Predictions of a model fitted to DFT for known or invented materials (not simulated directly)

Crystal & Space group & Functional & Static permittivity \\
\hline
RuF3·2H2O & P21/c & ML-r2SCAN+U+rVV10 and HSE06 & 4.95 \\
CaMo2(P2S7)2 & C2/c & ML-r2SCAN+U and HSE06 & 7.5 \\
Bi$_{3}$CuGa$_{2}$As$_{5}$O$_{10}$ & No. 10 & ML-r2SCANh & 13.7 \\
Mg$_{4}$Li$_{3}$NaAs$_{4}$ & No. 8 & ML-r2SCAN and r2SCAN+rVV10 & 14.1 \\
NdBa$_{2}$AsO$_{6}$ & No. 148 & ML-r²SCAN & 22.2 \\
NbLa$_{3}$O$_{7}$ & No. 63 & ML-r²SCAN & 60.8 \\
Zn3V2O8 & R-3m & ML-r2SCAN+U, with HSE06's ε∞ & 14.1 \\
ReWScBa$_{4}$O$_{12}$ & No. 160 & ML-r²SCAN & 33.2 \\
La3In5S12 & Ia-3d & ML-r2SCAN+rVV10 and HSE06 & 13.7 \\
γ-Mo$_{4}$YbK$_{5}$O$_{16}$ & - & ML-r²SCAN & 8.7 \\
BiCs$_{3}$Te$_{3}$ & No. 15 & ML-r2SCAN and r2SCAN+rVV10 & 8.8 \\
Cd$_{2}$RaF$_{6}$ & No. 162 & ML-r²SCAN & 7.4 \\
AgHoTe$_{2}$ & No. 5 & ML-r2SCAN+rVV10 & 18.4 \\
C$_{14}$H$_{12}$Cl$_{2}$N$_{2}$O & No. 2 & ML-r2SCAN and HSE06 & 3.97 \\
C$_{10}$H$_{10}$Cl$_{2}$N$_{2}$ & No. 19 & ML-r2SCAN+rVV10 & 4.01 \\
Hg$_{3}$Cd$_{2}$Zn$_{4}$Te$_{6}$Se$_{3}$ & No. 36 & ML-r2SCAN and r2SCAN+rVV10 & 13.8 \\
ScLaSeO6 & P-31c & ML-r²SCAN & 18.0 \\
WTiZnSr$_{3}$O$_{9}$ & No. 12 & ML-r2SCANh & 46.9 \\
ScLaO$_{3}$ & No. 62 & ML-HSE & 29.0 \\
SnGaSbO$_{6}$ & No. 11 & ML-r²SCAN & 12.0 \\
SnErSbO$_{6}$ & No. 149 & ML-r²SCAN & 11.8 \\
GaPbLiF$_{6}$ & No. 44 & ML-r²SCAN & 16.4 \\
KMgAs & P4/nmm & ML-r2SCAN and r2SCAN+rVV10 & 10.3 \\
Sn$_{2}$ZnCaAs$_{4}$ & No. 82 & ML-r2SCAN and r2SCAN+rVV10 & 15.9 \\